## β-Ga2O3(001)–niobium disilicide interface
ML-r2SCAN with HSE06 band edges results
remark: this method failed a lab check
electron barrier: 0.4 eV

## diamond(111)–tantalum digermanide interface
ML-r2SCAN with HSE06 band edges results
remark: this method failed a lab check
electron barrier: 4.1 eV

## YPt2 on ZnO(0001)
ML-r2SCAN with HSE06 band edges results
remark: this method failed a lab check
electron barrier: -0.4 eV

## TiAl3 on Si(001), with segregated In
ML-r2SCAN with HSE06 band edges results
remark: this method failed a lab check
electron barrier: 0.4 eV

## silicon(110)–Ti3Ir interface
ML-r2SCAN with HSE06 band edges results
remark: this method failed a lab check
electron barrier: 0.3 eV

## β-Ga2O3(010)–ruthenium dioxide interface
ML-r2SCAN with HSE06 band edges results
remark: this method failed a lab check
electron barrier: 1.3 eV

## SiGe(110)–rhenium diboride interface
ML-r2SCAN with HSE06 band edges results
remark: this method failed a lab check
electron barrier: 0.6 eV

## gallium phosphide (001)–VRh3 interface
ML-r2SCAN with HSE06 band edges results
remark: this method failed a lab check
electron barrier: 1.2 eV

## silicon(111)–vanadium aluminum carbide interface, with interfacial B
ML-r2SCAN with HSE06 band edges results
remark: this method failed a lab check
electron barrier: 0.5 eV

## Ti3Rh5 on ZnTe(001)
ML-r2SCAN with HSE06 band edges results
remark: this method failed a lab check
electron barrier: 1.4 eV

## ScB2 on InGaAs2(110)
ML-r2SCAN with HSE06 band edges results
remark: this method failed a lab check
electron barrier: -0.1 eV

## gallium nitride (0001)–ruthenium interface
ML-r2SCAN with HSE06 band edges results
remark: this method failed a lab check
electron barrier: 1.8 eV

## 3C-SiC(001)–erbium interface
ML-r2SCAN with HSE06 band edges results
remark: this method failed a lab check; 4f levels left out
electron barrier: 0.4 eV

## cadmium sulfide (10-10)–scandium trialuminide interface
ML-r2SCAN with HSE06 band edges results
remark: this method failed a lab check
electron barrier: 0.0 eV

## β-Ga2O3(001)–ErPt2 interface
ML-r2SCAN with HSE06 band edges results
remark: this method failed a lab check; 4f levels left out
electron barrier: 0.1 eV

## SiGe(001)–Hf5Si3 interface
ML-r2SCAN with HSE06 band edges results
remark: this method failed a lab check
electron barrier: 0.5 eV